Rough figures, taken from calculations and perturbed at random

[approximate HSE06 hybrid DFT] HfO2 [Pca21], vacancy of Hf next to interstitial H (remark: v_Hf–H_i(-5) may not be converged): (3-/5-) charge transition level above the VBM = 5.59 eV